Compound; Symmetry; Theory; Interconnect figure of merit ρλ [×10⁻¹⁶ Ω m²]
Sc₈Te₃P₂S₃; I4/mmm, No. 139; ML-r²SCAN; 24.5